Estimates, from a fitted model

For each compound: ML-estimated electron affinity χ [electron volts]; ML-estimated rigidity [gigapascals]; ML-estimated Debye temperature [kelvins]; ML-estimated melting point [K]; ML-estimated atomic volume Ω [Å³]
Bi$_2$Tl$_2$Mn$_3$Te$_9$, 4.37, 14.8, 142, 885, 31.1
In$_2$Na$_9$K$_6$Sb$_3$As$_4$, 2.05, 12.9, 222, 981, 30.4
OH$_6$B$_{0.15}$N$_{0.85}$GeBr$_3$ [Pm$\bar{3}$m, No. 221], 3.23, 6.1, 180, 443, 15.76
PtK$_2$C$_4$I$_2$O$_4$, 3.07, 7.3, 161, 726, 23.3
Be1.19Pb0.81N2, 3.50, 85, 467, 1417, 11.16
CH$_5$N$_2$ZnBr$_3$, 2.76, 5.9, 174, 473, 16.37
CH5Si2SnCl3, 2.72, 6.5, 197, 426, 17.84
Ba0.97Mn0.03O, 0.93, 34.7, 276, 2004, 20.9
RbCu, 1.93, 4.25, 119, 567, 37.5
germanium monoxide (GeO), 3.72, 32.5, 380, 1023, 15.04
SnH5CBr3Cl2 [Pm-3m], 3.25, 4.93, 150, 333, 20.3
Pb$_2$Ca$_5$O$_9$, 3.97, 56, 405, 1863, 13.78
Zn$_2$Tl$_4$Sb$_2$S$_7$, 3.44, 11.3, 158, 825, 25.6